Output of a DFT surrogate for possibly hypothetical materials (not simulated directly):

ML-DFT (r2SCAN) run on 54ZrO2·46WO3 glass (remark: a learned potential made the glass) finished: static k value = 15.2
ML-DFT (r2SCAN) run on 77.3TeO2·18.4La2O3·4.3Al2O3 glass (remark: a learned potential made the glass) finished: static k value = 17.6
ML-DFT (r2SCAN) run on Ge24Si34S42 glass (remark: a learned potential made the glass) finished: static k value = 9.8
ML-DFT (r2SCAN) run on 55ZnO·38SiO2·7SnO2 glass (remark: a learned potential made the glass) finished: static k value = 8.9
ML-DFT (r2SCAN) run on Sb10Te25S65 glass (remark: a learned potential made the glass) finished: static k value = 15.6
ML-DFT (r2SCAN) run on amorphous Ta62Zr28Mg10 oxide (remark: a learned potential made the glass) finished: static k value = 19.6
ML-DFT (r2SCAN) run on 92.5ZrO2·7.5Ta2O5 glass (remark: a learned potential made the glass) finished: static k value = 23.7
ML-DFT (r2SCAN) run on Ti0.78Si0.16Sc0.06O0.788N0.788 glass (remark: a learned potential made the glass) finished: static k value = 28.9
ML-DFT (r2SCAN) run on 55.5SiO2·39.8ZrO2·4.7Al2O3 glass (remark: a learned potential made the glass) finished: static k value = 8.8
ML-DFT (r2SCAN) run on amorphous As44Ga17Se39 (remark: a learned potential made the glass) finished: static k value = 14.0
ML-DFT (r2SCAN) run on 55.9ZnO·24.2In2O3·19.9SnO2 glass (remark: a learned potential made the glass) finished: static k value = 15.0
ML-DFT (r2SCAN) run on amorphous Al39Hf35Si26 oxide (remark: a learned potential made the glass) finished: static k value = 10.1
ML-DFT (r2SCAN) run on amorphous Ti63Hf14Sr12Zr11 oxide (remark: a learned potential made the glass) finished: static k value = 24.6
ML-DFT (r2SCAN) run on 61.1SiO2·25.7Ta2O5·13.2Al2O3 glass (remark: a learned potential made the glass) finished: static k value = 7.7
ML-DFT (r2SCAN) run on amorphous Ge27As31Se28Te14 (remark: a learned potential made the glass) finished: static k value = 15.2
ML-DFT (r2SCAN) run on amorphous Zn48W35Zr17 oxide (remark: a learned potential made the glass) finished: static k value = 13.9
ML-DFT (r2SCAN) run on Lu0.66Nb0.34O1.653N0.124 glass (remark: a learned potential made the glass) finished: static k value = 18.8
ML-DFT (r2SCAN) run on 67Al2O3·14.2Ga2O3·7.5B2O3·11.3CaO glass (remark: a learned potential made the glass) finished: static k value = 8.8
ML-DFT (r2SCAN) run on 58.2SiO2·36ZnO·5.8Ga2O3 glass (remark: a learned potential made the glass) finished: static k value = 6.71
ML-DFT (r2SCAN) run on P0.58Si0.42O0.916N0.916 glass (remark: a learned potential made the glass) finished: static k value = 6.25
ML-DFT (r2SCAN) run on amorphous Ge51As16Se33 (remark: a learned potential made the glass) finished: static k value = 20.4
ML-DFT (r2SCAN) run on Al0.45Zr0.36Nb0.19O0.766N0.736 glass (remark: a learned potential made the glass) finished: static k value = 20.7
ML-DFT (r2SCAN) run on Bi24Ga15Ge24Se37 glass (remark: a learned potential made the glass) finished: static k value = 24.9
ML-DFT (r2SCAN) run on Al0.79W0.21O0.984N0.554 glass (remark: a learned potential made the glass) finished: static k value = 11.0
ML-DFT (r2SCAN) run on Al0.95Si0.05O0.778N0.498 glass (remark: a learned potential made the glass) finished: static k value = 9.2
ML-DFT (r2SCAN) run on 68.1In2O3·31.9HfO2 glass (remark: a learned potential made the glass) finished: static k value = 17.2
ML-DFT (r2SCAN) run on 26B2O3·22.8Al2O3·42.5CaO·8.7Na2O glass (remark: a learned potential made the glass) finished: static k value = 7.9
ML-DFT (r2SCAN) run on 68.4ZnO·19.4GeO2·10.2WO3·2Al2O3 glass (remark: a learned potential made the glass) finished: static k value = 12.1
ML-DFT (r2SCAN) run on amorphous Sn43Ti37N20 oxide (remark: a learned potential made the glass) finished: static k value = 17.4
ML-DFT (r2SCAN) run on 72.2HfO2·18.3Y2O3·9.5SiO2 glass (remark: a learned potential made the glass) finished: static k value = 17.9
ML-DFT (r2SCAN) run on Ge41Sb9Se50 glass (remark: a learned potential made the glass) finished: static k value = 21.0
ML-DFT (r2SCAN) run on 37.9La2O3·62.1TiO2 glass (remark: a learned potential made the glass) finished: static k value = 24.2